ML-r²SCAN+rVV10 predicts that Ra4BaO5 (space group R-3) has a shear modulus G of 30.8 GPa.

ML-r2SCAN predicts that La9Zn6Cu8Pd4 (space group P-3m1) has a shear modulus G of 17.7 GPa.

ML-r²SCAN+rVV10 gives HgAl2SiAs4 (space group I-4) a shear modulus G of 39.9 GPa.

ML-r²SCAN+rVV10 predicts that La3Er3Cu2As2S14 (space group C2) has a shear modulus G of 28.6 GPa.

ML-r2SCAN gives Zr3MoN6 (space group P4_2/nnm) a shear modulus G of 93 GPa.

ML-r2SCAN predicts that Mg7CdZn24O32 (space group P1) has a shear modulus G of 41.8 GPa.

ML-r2SCAN gives Fe4IrAl5 (space group Pmmm) a shear modulus G of 88 GPa.

ML-r2SCAN gives Ta3Ge2O (space group C2/m) a shear modulus G of 81 GPa.

ML-r2SCAN gives Rb3BiO4 (space group P-1) a shear modulus G of 13.2 GPa.

ML-r²SCAN+U gives Li4Mn3V(PO4)4 (space group Pm) a shear modulus G of 47.8 GPa.

ML-r2SCAN gives BaCa2MoO6 (space group R-3) a shear modulus G of 38.1 GPa.

ML-r2SCAN gives TiRh2Zn2 (space group R3m) a shear modulus G of 58 GPa.

ML-r2SCAN predicts that Se2O (space group P21/c) has a shear modulus G of 6.8 GPa.

ML-r2SCAN gives Sb4N5 (space group I41/amd) a shear modulus G of 49.1 GPa.

ML-r²SCAN+rVV10 gives C22H22CuN8O4 (space group P-1) a shear modulus G of 6.1 GPa.

ML-r²SCAN+rVV10 gives barium bromate (space group C2/c) a shear modulus G of 16.5 GPa.